Within ML-r²SCAN+SOC, C₄H₁₂Cl₄P₂Te (P2₁/c, #14) is found to have a r²SCAN energy gap with spin-orbit interaction of 2.29 eV.

GaPO4 (I-4) was studied in ML-r²SCAN+SOC, where its r²SCAN energy gap with spin-orbit interaction equals 5.61 eV.

RbKN2 (Pnma) was studied in ML-r²SCAN+SOC, where its r²SCAN energy gap with spin-orbit interaction equals 0.46 eV.

Within ML-r²SCAN+SOC, Mg₂Tl₂SnCl₅F₅ (I4mm, #107) is found to have a r²SCAN energy gap with spin-orbit interaction of 3.50 eV.

Within ML-r²SCAN+SOC, C14H11CsO4 (C2/c) is found to have a r²SCAN energy gap with spin-orbit interaction of 3.82 eV.

CsRbTiTe₂S (C2/m, #12) was studied in ML-r²SCAN+SOC, where its r²SCAN energy gap with spin-orbit interaction equals 1.09 eV.

Within ML-r²SCAN+SOC, LiMnO3 (P21/c) is found to have a r²SCAN energy gap with spin-orbit interaction of 0.65 eV.

BeAtPO₄ (C2/c, #15) was studied in ML-r²SCAN+SOC, where its r²SCAN energy gap with spin-orbit interaction equals 2.03 eV.

Within ML-r²SCAN+SOC, Rb₆WS₆ (R3̄, #148) is found to have a r²SCAN energy gap with spin-orbit interaction of 1.68 eV.

Si₆H₄Br₂O₂S (P2₁/c, #14) was studied in ML-r²SCAN+SOC, where its r²SCAN energy gap with spin-orbit interaction equals 2.83 eV.

PbHg₃F₈ (P2/c, #13) was studied in ML-r²SCAN+SOC, where its r²SCAN energy gap with spin-orbit interaction equals 2.44 eV.

Within ML-r²SCAN+SOC, Ca₃In₂Sb₄ (C2/c, #15) is found to have a r²SCAN energy gap with spin-orbit interaction of 0.38 eV.

Within ML-r²SCAN+SOC, AgLi3S2 (Ibam) is found to have a r²SCAN energy gap with spin-orbit interaction of 2.70 eV.

Within ML-r²SCAN+SOC, Ba₃YScUN₆ (P2₁/c, #14) is found to have a r²SCAN energy gap with spin-orbit interaction of 1.04 eV.

Within ML-r²SCAN+SOC, InSi4P5 (R3m) is found to have a r²SCAN energy gap with spin-orbit interaction of 0.71 eV.

Within ML-r²SCAN+SOC, Mg3HgTe4 (I-42m) is found to have a r²SCAN energy gap with spin-orbit interaction of 1.65 eV.